Approximate values from a learned model for possibly hypothetical materials (not first-principles results):

When Se on the P site (Se_P) in hexagonal CaCuP (P63/mmc) (in the growth that favours it most) is calculated with ML-r2SCAN with HSE06 band edges (remark: further charges may be stable), the formation energy with the Fermi level at midgap is 1.79 eV.
We ran ML-r2SCAN with HSE06 band edges on B vacancy in Ba3(BO3)P (P63/mmc) (in the growth that favours it most) (remark: further charges may be stable) and found that its formation energy with the Fermi level at midgap is 3.69 eV.
We ran an ML model of the study of a defect (r2SCAN, against HSE06's band edges) on H at an interstitial site (H_i) in trigonal ordered In2.5Ga2.5AgSe4S4 (P3m1) (remark: further charges may be stable) and found that its defect formation energy at mid-gap under the most favorable growth conditions is 0.57 eV.
We ran an ML model of the study of a defect (r2SCAN, against HSE06's band edges, with one trapped carrier's self-interaction removed) on H at an interstitial site (H_i) in orthorhombic Sb2WO6 (Aea2) (remark: further charges may be stable) and found that its defect formation energy at mid-gap under the most favorable growth conditions is -0.10 eV.
We ran ML-r2SCAN+rVV10 with HSE06 band edges on a S-on-Mo antisite (S_Mo) in trigonal MoOS (P-3m1) (in the growth that favours it most) (remark: further charges may be stable) and found that its formation energy with the Fermi level at midgap is 4.43 eV.
We ran ML-r2SCAN with HSE06 band edges on an O self-interstitial (O_i) in monoclinic Nd2MgHfO6 (P21/c) (in the growth that favours it most) (remark: further charges may be stable) and found that its formation energy with the Fermi level at midgap is 1.83 eV.
When C on O's site in Ti3GeO8 (C222) (in the growth that favours it most) is calculated with ML-r2SCAN with HSE06 band edges (remark: further charges may be stable), the formation energy with the Fermi level at midgap is 2.67 eV.
We ran an ML model of the study of a defect (r2SCAN, against HSE06's band edges) on Br at an interstitial site (Br_i) in monoclinic Sr2Sc2O5 (C2/m) (remark: further charges may be stable) and found that its defect formation energy at mid-gap under the most favorable growth conditions is 3.12 eV.